Compound	Symmetry	Method	Birefringence at long wavelengths
Sr₂(BO₃)I	P3̄m1	ML-r2SCAN shifted to the HSE06 gap	0.027
C₁₉H₁₂Cl₂N₂O₄	P1̄	ML-r2SCAN+rVV10 shifted to the HSE06 gap	0.49
RbTlCaF₄	I4mm	ML-r2SCAN shifted to the HSE06 gap	0.0178
PaNpO4	R-3m	ML-r2SCAN shifted to the HSE06 gap	0.38
Rb₂TcF₉	P6̄2m	ML-r2SCAN shifted to the HSE06 gap	0.028
Ba₂MnZrTe₅	Cmc2₁	ML-r2SCAN+rVV10 shifted to the HSE06 gap	0.264
LiAgPbBr4	Imma	ML-r2SCAN+rVV10 shifted to the HSE06 gap	0.040
Ba₃Nd₂UO₉	P3̄m1	ML-r2SCAN shifted to the HSE06 gap	0.0084
Sm2O2(CN2)	P-3m1	ML-r2SCAN shifted to the HSE06 gap	0.32
Ag3AlV2O8	C2/c	ML-r2SCAN+U shifted to the HSE06 gap	0.070
Cu₂Si₃O₈	C2/m	ML-r2SCAN shifted to the HSE06 gap	0.110
As₂Se₅	P2₁/c	ML-r2SCAN shifted to the HSE06 gap	0.29
CsRbAl2Te4	C2/c	ML-r2SCAN+rVV10 shifted to the HSE06 gap	0.071
AlSiCN	P3m1	ML-r2SCAN shifted to the HSE06 gap	0.039
Mn₆OCl₁₁	Cm	ML-r2SCAN+U shifted to the HSE06 gap	0.219
Sr₈Ge₄H₆SI₂	R3m	ML-r2SCAN+rVV10 shifted to the HSE06 gap	0.049